Within ML-r2SCAN+rVV10, the magnesium (0001)–wolframite-type indium tantalate (010) interface (remark: this method failed a lab check) is found to have a W_sep of 1.7 J/m².